Predictions of a model fitted to DFT for real and hypothetical materials (not first-principles results).

Calculations on Cs₃LaNb₂O₈ (space group P3̄m1) with ML-r2SCAN shifted to the HSE06 gap yield a refractive index at 589 nm of 1.83.
With ML-r2SCAN+rVV10 shifted to the HSE06 gap, we obtain for CdTe (space group F4̄3m) a refractive index at 589 nm of 2.99.
With ML-r2SCAN shifted to the HSE06 gap, we obtain for GeVO₄F (space group C2/m) a refractive index at 589 nm of 2.11.
With ML-r2SCAN+rVV10 shifted to the HSE06 gap, we obtain for C₂₂H₃₂FeN₁₂O₁₀ (space group P1̄) a refractive index at 589 nm of 1.77.
With ML-r2SCAN+rVV10 shifted to the HSE06 gap, we obtain for C₅H₆BrO₇V₃ (space group P2₁) a refractive index at 589 nm of 2.02.
With ML-r2SCAN shifted to the HSE06 gap, we obtain for Tl₃SrAlS₇ (space group P6₃) a refractive index at 589 nm of 2.83.
With ML-r2SCAN+U shifted to the HSE06 gap, we obtain for FrV₄O₈F₄ (space group P1) a refractive index at 589 nm of 2.07.
Calculations on FeAlTeO6 (space group R3m) with ML-r2SCAN+U shifted to the HSE06 gap yield a refractive index at 589 nm of 2.06.